Surrogate-model predictions

[ML-predicted HSE06] beta-Si3N4 (P63/m), In on Si's site next to Si on N's site (remark: shallow levels aren't counted): trap level Et − Ev (+/2+) = 1.57 eV